Rough figures, taken from calculations and perturbed at random

approximate HSE06 hybrid DFT gives Si on In's site next to a vacancy of P in zinc-blende InP (space group F-43m) a (2+/3+) defect level above the top of the valence band of -0.27 eV.
approximate HSE06 hybrid DFT gives the Y–F complex (Y_Al–F_O) in α-Al₂O₃ a binding energy Eb (neutral pair from neutral constituents, energy released on pairing) of 0.93 eV.
approximate HSE06 hybrid DFT gives La on Hf's site next to interstitial Cu in monoclinic HfO2 (space group P21/c) a binding energy Eb (EF = Ev + Eg/2, energy released on pairing) of 0.57 eV.
approximate HSE06 hybrid DFT gives the vacancy–Mg complex (v_P–Mg_Ga) in GaP (remark: v_P can rearrange into a lower defect) a binding energy Eb (neutral pair from neutral constituents, energy released on pairing) of 2.44 eV.
approximate r2SCAN meta-GGA predicts that v_N-mediated P_N diffusion in NTa (space group P-6m2) (WC-type) has a (0 0 1) in-plane migration barrier of 5.38 eV.
approximate HSE06 hybrid DFT gives Sb on Si's site next to interstitial C in diamond cubic Si (space group Fd-3m) a (-/0) defect level above the top of the valence band of 1.11 eV.
approximate HSE06 hybrid DFT gives the Si–Ga complex (Si_Zn–Ga_Zn) in OZn a binding energy Eb ((Ga_Zn–Si_Zn)³⁺ from Ga_Zn⁺ + Si_Zn²⁺, energy released on pairing) of -0.97 eV.
approximate HSE06 hybrid DFT predicts that Ge on Si's site next to interstitial O in α-quartz SiO2 (space group P3221) has a binding energy Eb ((Ge_Si–Oᵢ)²⁻ from Ge_Si⁰ + Oᵢ²⁻, energy released on pairing) of 0.72 eV.
approximate HSE06 hybrid DFT gives the C–B complex (Cᵢ–B_C) in 4H-CSi (space group P6₃mc) (remark: B_C–C_i(+3) has rearranged away from the named sites) a binding energy Eb ((B_C–Cᵢ)³⁺ from B_C⁺ + Cᵢ²⁺, energy released on pairing) of 5.59 eV.
approximate HSE06 hybrid DFT predicts that N on O's site next to N on O's site in rutile GeO2 (space group P42/mnm) has a binding energy Eb (EF = Ev + Eg/2, energy released on pairing) of 0.24 eV.
approximate HSE06 hybrid DFT gives the Mg–Ca complex (Mg_Al–Ca_La) in rhombohedral perovskite AlLaO₃ (remark: the host may rearrange around Ca_La–Mg_Al(+2); the host may rearrange around Ca_La–Mg_Al(+1)) a (+/2+) defect level above the top of the valence band of -0.26 eV.
approximate HSE06 hybrid DFT gives C on N's site next to P on N's site in wurtzite GaN (space group P63mc) a binding energy Eb ((C_N–P_N)⁻ from C_N⁻ + P_N⁰, energy released on pairing) of -0.31 eV.
approximate HSE06 hybrid DFT predicts that the Sc–Mg complex (Sc_Zr–Mg_Zr) in monoclinic O₂Zr (remark: the host may rearrange around Mg_Zr–Sc_Zr(0); the host may rearrange around Mg_Zr(+1)) has a binding energy Eb ((Mg_Zr–Sc_Zr)⁰ from Mg_Zr⁺ + Sc_Zr⁻, energy released on pairing) of 0.57 eV.
approximate HSE06 hybrid DFT gives the Ta–Al complex (Ta_Hf–Al_Zr) in ordered Hf₀.₅Zr₀.₅O₂ (space group Pc) (atomically ordered alloy) (remark: some electrons of Al_Zr–Ta_Hf(-3) may be the host's own; some electrons of Al_Zr–Ta_Hf(-4) may be the host's own) a (4-/3-) defect level above the top of the valence band of 5.21 eV.
approximate HSE06 hybrid DFT predicts that the H–Mg complex (Hᵢ–Mg_Al) in AlN has a (0/+) defect level above the top of the valence band of 0.55 eV.
approximate HSE06 hybrid DFT gives migration of the W interstitial in AsGa (q = +2, unpaired electrons: 2) (remark: The search reached its limit of time before it had tried every likely hop, so a lower path is likelier than usual; If the spin changes on the way, to 4 unpaired electrons, the barrier in r2SCAN could be as low as 1.17 eV; If the spin changes on the way, to 4 unpaired electrons, the barrier in HSE06 could be as low as 1.24 eV) a migration energy (Em) for three-dimensional transport of 1.02 eV.
approximate HSE06 hybrid DFT gives the Hf–Al complex (Hf_In–Al_In) in c-In₂O₃ a binding energy Eb ((Al_In–Hf_In)⁺ from Al_In⁰ + Hf_In⁺, energy released on pairing) of -0.22 eV.
approximate HSE06 hybrid DFT predicts that Ga vacancy in beta-Ga2O3 (space group C2/m) (remark: v_Ga(+1) can rearrange into a lower defect; the host may rearrange around v_Ga(+1); v_Ga can rearrange into a lower defect) has a (-/+) defect level above the top of the valence band of 1.71 eV.
approximate HSE06 hybrid DFT predicts that the B–B complex (B_Mg–B_Mg) in MgO has a binding energy Eb ((B_Mg–B_Mg)²⁺ from B_Mg⁺ + B_Mg⁺, energy released on pairing) of 0.51 eV.
approximate HSE06 hybrid DFT predicts that the F–F complex (F_O–F_O) in zircon-type HfO₄Si (remark: the host may rearrange around F_O–F_O(-2); some electrons of F_O–F_O(-4) may be the host's own) has a (4-/2-) defect level above the top of the valence band of 6.68 eV.
approximate HSE06 hybrid DFT predicts that a vacancy of Te next to interstitial H in zinc-blende CdTe (space group F-43m) has a binding energy Eb ((v_Te–Hᵢ)³⁺ from v_Te²⁺ + Hᵢ⁺, energy released on pairing) of -0.65 eV.
approximate r2SCAN meta-GGA gives migration of the Ta interstitial in Ge (q = +1, unpaired electrons: 2) a migration energy (Em) for three-dimensional transport of 0.88 eV.
approximate HSE06 hybrid DFT predicts that the N–C complex (N_O–C_N) in N₂OSi₂ (space group Cmc2₁) has a (-/0) defect level above the top of the valence band of 2.39 eV.
approximate HSE06 hybrid DFT predicts that the H–In complex (Hᵢ–In_Sn) in rutile O₂Sn (space group P4₂/mnm) has a binding energy Eb (neutral pair from neutral constituents, energy released on pairing) of 3.19 eV.
approximate HSE06 hybrid DFT predicts that F on O's site in wurtzite BeO (space group P63mc) (remark: some electrons of F_O(-3) may be the host's own) has a (3-/-) defect level above the top of the valence band of 8.41 eV.
approximate HSE06 hybrid DFT gives the C–B complex (C_N–B_N) in hexagonal BN (remark: B_N–C_N(-3) may not be converged) a (3-/2-) defect level below the bottom of the conduction band of 0.35 eV.
approximate HSE06 hybrid DFT predicts that the vacancy–Ge complex (v_C–Ge_C) in C (space group Fd-3m) has a binding energy Eb (neutral pair from neutral constituents, energy released on pairing) of 6.17 eV.
approximate HSE06 hybrid DFT predicts that migration of the F interstitial in LiO₃Ta (space group R3c) (rhombohedral, q = +1) (remark: The r2SCAN search in 80 sites also met a path whose top is at only about 2.2 eV; At the highest saddle the closed shell isn't the lowest electronic state) has a migration energy (Em) for three-dimensional transport of 2.7 eV.